Surrogate-model predictions

{"formula": "Cmcm CrB(010) on I-42d AgGaTe2(101)", "xc": "estimated r2SCAN+rVV10", "remark": "this method failed a lab check: work of separation", "interface separation energy [J/m2]": 2.38}
{"formula": "Ar(100) on top of Y3TaO7(010)", "xc": "estimated r2SCAN+rVV10", "interface separation energy [J/m2]": 0.17}
{"formula": "I-42d AgAlTe2(101) on F-43m BAs(110)", "xc": "estimated r2SCAN+rVV10", "interface separation energy [J/m2]": 0.59}
{"formula": "BaNbO3(100) on top of tetragonal PbTiO3(100)", "xc": "estimated r2SCAN+rVV10", "remark": "this method failed a lab check: work of separation", "interface separation energy [J/m2]": 2.88}